ML estimates (not simulated directly)

[ML-r2SCAN+rVV10] AgScAuTe3 in P21/m: rms Fermi velocity = 4.17 ×10⁵ m/s
[ML-r²SCAN] Ti₃VPd in C2/m: rms Fermi velocity = 1.93 ×10⁵ m/s
[ML-r²SCAN] HfNi₆Ag₅ in P2/m: rms Fermi velocity = 3.83 ×10⁵ m/s
[ML-r²SCAN] La4AlSi2SbRh5Au3 in I-4m2: rms Fermi velocity = 3.90 ×10⁵ m/s
[ML-r²SCAN] SrPd2Ag10 in Fmmm: rms Fermi velocity = 8.6 ×10⁵ m/s
[ML-r²SCAN] Sc13Pd2 in P-1: rms Fermi velocity = 1.43 ×10⁵ m/s
[ML-r²SCAN] Mg₄Cu₃Ni₆Ag₈ in C2: rms Fermi velocity = 5.38 ×10⁵ m/s
[ML-r²SCAN] Rh₂Pd₅Pt₅ in Cmcm: rms Fermi velocity = 3.82 ×10⁵ m/s
[ML-r²SCAN] La₆Sc₃ZnHg₂Pd₈ in R3̄m: rms Fermi velocity = 2.93 ×10⁵ m/s
[ML-r²SCAN] Ba₄CuAu in P1: rms Fermi velocity = 2.18 ×10⁵ m/s
[ML-r²SCAN] Ti₂BiAs in P6₃/mmc: rms Fermi velocity = 2.99 ×10⁵ m/s
[ML-r²SCAN] TaNi₁₂Al₃ in P4/mmm: rms Fermi velocity = 2.29 ×10⁵ m/s
[ML-r²SCAN] Ba₃Au₃Al in C2/m: rms Fermi velocity = 3.14 ×10⁵ m/s
[ML-r²SCAN] MgZnMoRh9 in Amm2: rms Fermi velocity = 3.40 ×10⁵ m/s
[ML-r²SCAN] LaMg₂Pd₂Sn₂ in R3̄m: rms Fermi velocity = 6.06 ×10⁵ m/s
[ML-r²SCAN] Ni₃Pt₃Nb₂ in Pmmm: rms Fermi velocity = 2.73 ×10⁵ m/s